Sr2LaPaS6 (strontium lanthanum protactinium sulfide) (R3) by ML-r2SCAN+rVV10 → F_vib(600 K) -163 meV atom⁻¹
CSbV2 (P63/mmc) by ML-r2SCAN → F_vib(600 K) -81 meV atom⁻¹
Li4Mg3N6Si2 (C2/m) by ML-r2SCAN → F_vib(600 K) 8 meV atom⁻¹
Ge3Mn3O12Rh2 (Ia-3d) by ML-r2SCAN+U → F_vib(600 K) -44 meV atom⁻¹
Ca3O18Rb4Ru6Sr (Cc) by ML-r2SCAN → F_vib(600 K) -75 meV atom⁻¹
nickel(II) arsenate (Ni3(AsO4)2) (P-1) by ML-r2SCAN+U → F_vib(600 K) -31 meV atom⁻¹
O24P6Sb2Sn3Y2 (P1) by ML-r2SCAN → F_vib(600 K) -31 meV atom⁻¹
Cs2Ge3S4 (Fmmm) by ML-r2SCAN+rVV10 → F_vib(600 K) -183 meV atom⁻¹
Pd21Sn2B6 (palladium tin boride) (Fm-3m) by ML-r2SCAN → F_vib(600 K) -147 meV atom⁻¹
BaGdBr5 (barium gadolinium bromide) (C2/c) by ML-r2SCAN+rVV10 → F_vib(600 K) -236 meV atom⁻¹
MgHg3Se4 (magnesium mercury selenide) (I-42m) by ML-r2SCAN → F_vib(600 K) -242 meV atom⁻¹
Sc3RuC4 (Immm) by ML-r2SCAN → F_vib(600 K) -22 meV atom⁻¹
CsNOSi (P2/c) by ML-r2SCAN → F_vib(600 K) -54 meV atom⁻¹
RaBeF4 (radium beryllium fluoride) (Pnma) by ML-r2SCAN → F_vib(600 K) -95 meV atom⁻¹
Ag3F7Si (Cm) by ML-r2SCAN → F_vib(600 K) -121 meV atom⁻¹
Cu6ZrWS8 (F-43m) by ML-r2SCAN → F_vib(600 K) -138 meV atom⁻¹
Lu2AlCrO6 (lutetium aluminum chromium oxide) (P21) by ML-r2SCAN → F_vib(600 K) -32 meV atom⁻¹
CGeSc2 (P63/mmc) by ML-r2SCAN → F_vib(600 K) -87 meV atom⁻¹
Li-Au-Sn compound LiAu4Sn7 (P-43m) by ML-r2SCAN → F_vib(600 K) -237 meV atom⁻¹
Sb6Sr4Te19 (I23) by ML-r2SCAN → F_vib(600 K) -264 meV atom⁻¹
Zn6Sn3Pb2F24 (zinc tin lead fluoride) (Cm) by ML-r2SCAN+rVV10 → F_vib(600 K) -125 meV atom⁻¹
Pd5Sb3 (palladium antimonide) (P63/mcm) by ML-r2SCAN+rVV10 → F_vib(600 K) -225 meV atom⁻¹
CH3CsN2Se (P212121) by ML-r2SCAN+rVV10 → F_vib(600 K) 52 meV atom⁻¹
GeO8Y4 (Pnma) by ML-r2SCAN → F_vib(600 K) -50 meV atom⁻¹
InO2 (indium oxide) (P-3m1) by ML-r2SCAN+U+rVV10 → F_vib(600 K) -66 meV atom⁻¹
EuFeTeRh2O9 (P4/mmm) by ML-r2SCAN → F_vib(600 K) -42 meV atom⁻¹
LiTlPaCl6 (lithium thallium protactinium chloride) (P-31c) by ML-r2SCAN+rVV10 → F_vib(600 K) -211 meV atom⁻¹
AlLiMg4Te8Zn2 (I-4m2) by ML-r2SCAN → F_vib(600 K) -185 meV atom⁻¹
Cs2GeS3 (Ama2) by ML-r2SCAN+rVV10 → F_vib(600 K) -204 meV atom⁻¹
Ag2GeMgTe4 (I-4) by ML-r2SCAN+rVV10 → F_vib(600 K) -228 meV atom⁻¹
Ag2CdGeS4 (Pc) by ML-r2SCAN → F_vib(600 K) -176 meV atom⁻¹
Li3ScSe3 (R-3) by ML-r2SCAN → F_vib(600 K) -125 meV atom⁻¹